Output of a DFT surrogate for known or invented materials (not simulated directly):

film of a-Sr$_{0.8}$Hf$_{0.2}$O$_{1.2}$ on gallium arsenide / ML-r²SCAN with hybrid band edges (remark: a learned potential made the glass; this method failed a lab check) / electron barrier: 1.49 eV
film of a-MgSe$_{0.86}$N$_{0.1}$ on SiGe / ML-r²SCAN with hybrid band edges (remark: a learned potential made the glass; this method failed a lab check) / electron barrier: 1.30 eV
film of a-Si$_{0.9}$Ta$_{0.1}$O$_{1.25}$P$_{0.53}$ on gallium nitride / ML-r²SCAN with hybrid band edges (remark: a learned potential made the glass; this method failed a lab check) / electron barrier: 2.98 eV
film of a-Hf$_{0.8}$Al$_{0.2}$O$_{1.9}$ on gallium nitride / ML-r²SCAN with hybrid band edges (remark: a learned potential made the glass; this method failed a lab check) / electron barrier: 2.03 eV
film of a-Nb$_{0.9}$Zr$_{0.1}$O$_{2.45}$ on silicon / ML-r²SCAN with hybrid band edges (remark: a learned potential made the glass; this method failed a lab check) / electron barrier: 0.22 eV
film of a-Si$_2$Y$_2$O$_7$ on SiGe / ML-r²SCAN with hybrid band edges (remark: a learned potential made the glass; this method failed a lab check) / electron barrier: 2.68 eV
film of a-Y$_{0.7}$Zr$_{0.3}$O$_{1.41}$N$_{0.16}$ on gallium nitride / ML-r²SCAN with hybrid band edges (remark: a learned potential made the glass; this method failed a lab check) / electron barrier: 1.35 eV
film of a-Sm$_{0.9}$Nb$_{0.1}$O$_{1.6}$ on 4H-SiC / ML-r²SCAN with hybrid band edges (remark: a learned potential made the glass; this method failed a lab check; 4f levels left out) / electron barrier: -0.20 eV